crystal, symmetry, method, result
TaZn2Si4Sn6Ir3Rh16, No. 38, ML-DFT (r2SCAN), single-crystal elastic constant C44 75 GPa
AgAlGeTe4, No. 82, ML-DFT (r2SCAN), transverse wave speed c_T 1.8 km s⁻¹